Properties predicted by machine learning for possibly hypothetical materials

Co3 Fe2 Lu1 in P-62m by ML-r2SCAN => interband imaginary permittivity ε″ at 1.25 eV 35.1
LaPt4Ga2C in R-3m by ML-r2SCAN => interband imaginary permittivity ε″ at 1.25 eV 26.5